Rough figures, taken from calculations and perturbed at random

Q: What does approximate DFT-HSE06 give for the N-F pair (N(O)–F(O)) in C-type Y2O3 (remark: F_O–N_O(+5) may not be converged)?
A: The binding energy (positive means attraction) for Fermi level at the host's own trapped hole's level is -1.07 eV.

Q: What does approximate DFT-HSE06 give for the vacancy-Mg pair (V(Cu)–Mg(Cu)) in Cu2O (copper oxide) (Pn-3m) (remark: the host may rearrange around v_Cu(0))?
A: The binding energy (positive means attraction) for neutral defects is 3.52 eV.

Task: estimate the approximate DFT-HSE06 result for the Si-Ge pair (Si(Zr)–Ge(Zr)) in monoclinic ZrO2 (P21/c).
Answer: binding energy (positive means attraction) for (Ge(Zr)–Si(Zr)) (q = +1) from Ge(Zr) (q = 0) + Si(Zr) (q = +1) 0.88 eV

Q: What does approximate DFT-HSE06 give for the N-As pair (N(i)–As(Si)) in 4H-SiC (remark: N_i can rearrange into a lower defect)?
A: The binding energy (positive means attraction) for (As(Si)–N(i)) (q = +1) from As(Si) (q = +1) + N(i) (q = 0) is -0.52 eV.